Values estimated by a neural network for possibly hypothetical materials (not first-principles results)

crystal; method; remark; n-type barrier height [eV]
1L-WSi2N4 supported on Ru(10-11); ML-r2SCAN+rVV10 with HSE06 band edges; this method failed a lab check; 0.6
1L-h-BN supported on HfTe2; ML-r2SCAN+rVV10 with HSE06 band edges; this method failed a lab check; 3.8
1L-ZrSe2 supported on TiS2; ML-r2SCAN+rVV10 with HSE06 band edges; this method failed a lab check; 0.9
1L-α-In2Se3 (octahedral In down) supported on Rh(100); ML-r2SCAN+rVV10 with HSE06 band edges; this method failed a lab check; -0.1
monolayer PtSe2 on Sb(01-12); ML-r2SCAN+rVV10 with HSE06 band edges; this method failed a lab check; 0.6
1L-PtSe2 supported on HfTe2; ML-r2SCAN+rVV10 with HSE06 band edges; this method failed a lab check; 0.8
monolayer GaSe on Cu3Au(111); ML-r2SCAN+rVV10 with HSE06 band edges; this method failed a lab check; 0.8
1L-α-In2Se3 (octahedral In down) supported on Cu(111); ML-r2SCAN+rVV10 with HSE06 band edges; this method failed a lab check; -0.5
1L-SnS2 supported on As(01-12); ML-r2SCAN+rVV10 with HSE06 band edges; this method failed a lab check; 0.2
1L-SnS supported on NiAl(110); ML-r2SCAN+rVV10 with HSE06 band edges; this method failed a lab check; 1.0
1L-WSe2 supported on Cu(100); ML-r2SCAN+rVV10 with HSE06 band edges; this method failed a lab check; 0.7
1L-SnSe supported on Sb(0001); ML-r2SCAN+rVV10 with HSE06 band edges; this method failed a lab check; 0.9